ML-r2SCAN gives CoCrMn3Hf8Ge3 in No. 2 an estimated band gap of 0.0 eV.
ML-r2SCAN gives tetragonal inverse spinel Zn2GeO4 a mean linear thermal expansion at 300 K of 7 ppm/K.
an ML model of the study of a defect (r2SCAN, against HSE06's band edges) gives substitutional manganese on the titanium site (Mn_Ti) in TiSc2O5 in No. 36 (remark: further charges may be stable) a defect's formation energy in mid-gap, under the growth that favours it of 0.6 eV.
ML-PBEsol predicts that YSnOSe2 in P4/nmm has a phonon-limited resistivity at 300 K of 33 μΩ cm.
an ML model of a learned potential gives amorphous Ge–Si–S (45 at.% Ge, 8 at.% Si and 47 at.% S) a density of 3.3 g/cm³.
ML-r2SCAN predicts that Ca2Pt4Pr3 in Cmce (remark: 4f levels left out) has an estimated band gap of 0.0 eV.
ML-r2SCAN predicts that Ge (100) with an YAu overlayer has an interface energy of -0.1 J/m².
ML-r2SCAN with HSE06 band edges gives c-BN (110) with a VFe overlayer (remark: this method failed a lab check) an electron barrier of 3.0 eV.
an ML model of a learned potential gives amorphous MgYSiTaOx (Mg:Y:Si:Ta = 52:24:12:12) a density of 4.5 g/cm³.
ML-r2SCAN and HSE06 gives La(SeO3)Cl in Pnma a static permittivity of 10.
ML-r2SCAN+U predicts that Te2Mn3O8 in C2/m has a bulk modulus of 80 GPa.
ML-r2SCAN+rVV10 predicts that CaSe4Br4F2 in No. 150 has a hole mass of 1.8 m_e.
ML-r2SCAN predicts that La3Al2Fe9NiPt in R-3m has a bulk modulus of 100 GPa.
ML-r2SCAN and r2SCAN+rVV10 predicts that Rb2KI3 in Pnma has a static permittivity of 5.1.
ML-r2SCAN+rVV10 with HSE06 band edges gives a Bi2SiO5 (100)/HfS2 (0001) stack a valence offset (film less substrate) of -1.2 eV.
ML-HSE06 predicts that La on Ca's site in Ca2PdO4 in Pbam (remark: further charges may be stable) has a transition level above valence band (+1/0) of 1.7 eV.
ML-r2SCAN with HSE06 band edges predicts that Si (110) with a TiOs overlayer, with segregated N (remark: this method failed a lab check) has an electron barrier of 0.4 eV.
ML-r2SCAN, quasi-harmonic to first order gives V2Ho2C3 in No. 139 a mean linear thermal expansion at 300 K by r2SCAN of 6 10⁻⁶/K.
ML-r2SCAN predicts that ordered Mg0.25Cd0.75Te in No. 121 has a mean electron mass of 0.13 m_e.
ML-r2SCAN with HSE06 band edges predicts that Be on H-terminated diamond(001) (remark: this method failed a lab check) has an electron barrier of 4.9 eV.
an ML model of a learned potential predicts that amorphous Ge–Sb–Te (33 at.% Ge, 43 at.% Sb and 24 at.% Te) has a density of 5.7 g/cm³.
ML-PBEsol + SOC predicts that NiNp6Sb2 in No. 189 has a phonon-limited resistivity at 300 K of 161 μΩ cm.
ML-r2SCAN predicts that Ga2Y2Sr in No. 127 has a plasma frequency of 2.5 eV.
ML-r2SCAN predicts that NaAlW7Sn13N28 in R3 (temperature: 300) has a mean lattice thermal conductivity with one isotope of each element at 300 K by the Boltzmann equation in r2SCAN of 20 W/(m K).
ML-HSE06 gives Sc on Mn's site in Sm2MnScO6 in P21/c (remark: further charges may be stable; 4f levels left out) a transition level above valence band (+1/0) of 0.4 eV.
ML-r2SCAN predicts that SnSbPdPt12Pb in No. 123 has a plasma frequency of 2.9 eV.
ML-r2SCAN gives BaNi2Bi2 in I4/mmm a bulk modulus of 56 GPa.
ML-r2SCAN predicts that a neutral lithium monovacancy (V_Li) in Li3AsO4 in No. 15 (Li-rich) has a defect formation energy of 6.0 eV.
ML-r2SCAN+rVV10 with HSE06 band edges gives monolayer Bi2Te3 on W(110) (remark: this method failed a lab check) an electron barrier of -0.6 eV.
ML-r2SCAN+rVV10 predicts that amorphous InNaOx (In:Na = 68:32) (remark: a learned potential made the glass) has a density of 5.8 g/cm³.
ML-r2SCAN gives Fe5Nb2B6 in No. 109 a shear modulus of 168 GPa.
ML-r2SCAN predicts that crystalline MgMo on amorphous HfO2 (remark: a learned potential made the glass; this method failed a lab check) has an effective work function of 3.5 eV.